Surrogate-model predictions

alpha-alumina, As(Al)-C(Al) complex | estimated HSE06 hybrid DFT | complex binding energy for (As(Al)–C(Al))⁰ formed from As(Al)⁰ + C(Al)⁰ (> 0 is attractive): 1.73 eV
rutile titanium dioxide, Te(O)-O(i) complex | estimated HSE06 hybrid DFT | complex binding energy for Fermi level in the middle of the gap (> 0 is attractive): 0.39 eV
4H-SiC (P63mc), Al on Si's site next to interstitial Ni | estimated HSE06 hybrid DFT | complex binding energy for (Al(Si)–Ni(i))⁻ formed from Al(Si)⁻ + Ni(i)⁰ (> 0 is attractive): 0.26 eV
alpha-gallium nitride, I(N)-Ga(i) complex | estimated HSE06 hybrid DFT | complex binding energy for (I(N)–Ga(i))⁺ formed from I(N)⁰ + Ga(i)⁺ (> 0 is attractive): 0.52 eV
monoclinic hafnium oxide, Cu(i)-H(i) complex | surrogate HSE06 hybrid DFT | complex binding energy for Fermi level in the middle of the gap (> 0 is attractive): 0.02 eV
wurtzite AlN (P63mc), Mn on Al's site next to interstitial K | ML-HSE06 hybrid DFT | complex binding energy for (Mn(Al)–K(i))⁺ formed from Mn(Al)⁰ + K(i)⁺ (> 0 is attractive): 0.37 eV
beta-Si3N4 (P63/m), Sc on Si's site next to Ti on Si's site | ML-HSE06 hybrid DFT | complex binding energy for neutral pair from neutral constituents (> 0 is attractive): 0.17 eV
2H-molybdenum disulfide (P63/mmc, hexagonal), Na(Mo)-S(Mo) complex | surrogate HSE06 hybrid DFT | complex binding energy for (Na(Mo)–S(Mo))²⁻ formed from Na(Mo)²⁻ + S(Mo)⁰ (> 0 is attractive): 1.13 eV
alpha-quartz silica (P3221, trigonal), V(Si)-H(i) complex | ML-predicted HSE06 hybrid DFT | complex binding energy for Fermi level in the middle of the gap (> 0 is attractive): 3.93 eV
zinc-blende ZnS, N(S)-V(S) complex | ML-estimated HSE06 hybrid DFT | complex binding energy for neutral pair from neutral constituents (> 0 is attractive): 1.57 eV
monoclinic HZO (Pc, monoclinic), Cu(Zr)-Lu(Hf) complex, ordered alloy structure | surrogate HSE06 hybrid DFT | complex binding energy for (Cu(Zr)–Lu(Hf))⁴⁻ formed from Cu(Zr)³⁻ + Lu(Hf)⁻ (> 0 is attractive): -0.25 eV
Si2N2O (Cmc21), Mo on Si's site next to Zn on Si's site | ML-HSE06 hybrid DFT | complex binding energy for (Mo(Si)–Zn(Si))²⁻ formed from Mo(Si)⁰ + Zn(Si)²⁻ (> 0 is attractive): 0.28 eV